Surrogate-model predictions (not simulated directly)

| compound | space group | method | remark | result |
|---|---|---|---|---|
| Zn2RuY3 | P-62m | ML-DFT (r2SCAN) | - | bare plasma frequency ω_pl 3.23 eV |
| Ga0.75In0.25As/Al0.875In0.125As interface grown on InP(001) | - | ML-HSE06+SOC | this method failed a lab check | conduction band offset of the second layer with respect to the first layer 0.65 eV |
| Au3Cu4ZnO12 | P2 | ML-DFT (r2SCAN) | - | G 58 GPa |
| BiSc6As2P3 | C2/m | ML-DFT (r2SCAN) | - | bulk modulus B 91 GPa |